{"formula": "rhombohedral NaGdSe2", "sg": "R-3m", "case": "(10-14) face", "xc": "ML-r2SCAN+rVV10", "surface energy σ [J m⁻²]": 0.53}